Estimates for ideal, clean interfaces

Q: What does ML-r2SCAN+rVV10 give for PtSn (10-11) on a TiRu (100) substrate?
A: The interface separation energy is 4.2 J/m2.

Q: What does ML-r2SCAN+rVV10 give for Fm-3m Fe3Si(111) on Cmcm BaZnOS(011) (remark: this method failed a lab check: work of separation)?
A: The interface separation energy is 1.89 J/m2.

Q: What does ML-r2SCAN+rVV10 give for ThRh3 (100) on a Ti4O5 (100) substrate?
A: The interface separation energy is 4.18 J/m2.

Task: estimate the ML-r2SCAN+rVV10 result for V3Si (100) on a K2MgH4 (001) substrate (remark: this method failed a lab check: work of separation).
Answer: interface separation energy 0.78 J/m2

Task: estimate the ML-r2SCAN+rVV10 result for Ir (111) on a SrRuO3 (010) substrate.
Answer: interface separation energy 2.58 J/m2

Q: What does ML-r2SCAN+rVV10 give for LaPt2 (110) on a TlCl (110) substrate (remark: this method failed a lab check: work of separation)?
A: The interface separation energy is 1.38 J/m2.

Q: What does ML-r2SCAN+rVV10 give for ZnSe (110) on a MgGeAs2 (100) substrate?
A: The interface separation energy is 0.37 J/m2.

Task: estimate the ML-r2SCAN+rVV10 result for Fd-3m Pd13Te3(100) on Fm-3m Ag(100).
Answer: interface separation energy 2.33 J/m2

Task: estimate the ML-r2SCAN+rVV10 result for LiPd (0001) on an YH2 (111) substrate.
Answer: interface separation energy 2.53 J/m2

Q: What does ML-r2SCAN+rVV10 give for PtGe (011) on an Ir4Si5 (001) substrate?
A: The interface separation energy is 2.82 J/m2.

Q: What does ML-r2SCAN+rVV10 give for MgH2 (101) on a SrS (100) substrate?
A: The interface separation energy is 0.68 J/m2.

Q: What does ML-r2SCAN+rVV10 give for PdHg (101) on an InTaO4 (010) substrate (remark: this method failed a lab check: work of separation)?
A: The interface separation energy is 0.88 J/m2.